Estimates, from a fitted model

# ML-estimated bulk modulus [GPa]; ML-estimated melting point [K]
Tb12SnO20: 150, 2400
Cu2SiO4: 96, 1500
La1.73Bi0.27Ir2O7: 175, 1800
Gd1.8Y0.2SO2: 116, 2300
BaCu2P2: 65, 1400
Pt0.3Nb2.7Sn0.9: 176, 2000
GdFe3GeIr4: 210, 1700
NdO6: 34.7, 740
AgAs3S5: 22.3, 680
Sr2ZrGeO6 (Fm-3m): 175, 2300
Sm4Li2Ti3O12: 128, 2000
Nb5.82Ta0.18N5: 288, 2500
CaCo4As12: 116, 1300
S8Ga5: 47.4, 1400
S0.02O0.98: 6.0, 190
EuZn2Bi2: 40.3, 1100